Estimated by a model fitted to DFT

RuAl(110) grown on InGaAs$_2$(100) [zincblende (110)]
functional: ML-estimated r2SCAN+rVV10
remark: this method failed a lab check: work of separation
work of separation: 2.33 J m⁻²

CuAl$_2$(101) grown on InI(010)
functional: ML-estimated r2SCAN+rVV10
remark: this method failed a lab check: work of separation
work of separation: 0.65 J m⁻²

Fm-3m VN(100) on F-43m GaN(100)
functional: ML-estimated r2SCAN+rVV10
remark: this method failed a lab check: work of separation
work of separation: 2.98 J m⁻²

Au(001) bonded to Sn-terminated SrSnO$_3$(010) (orthorhombic perovskite structure)
functional: ML-estimated r2SCAN+rVV10
remark: this method failed a lab check: a work of adhesion's change between two substrates
work of separation: 1.16 J m⁻²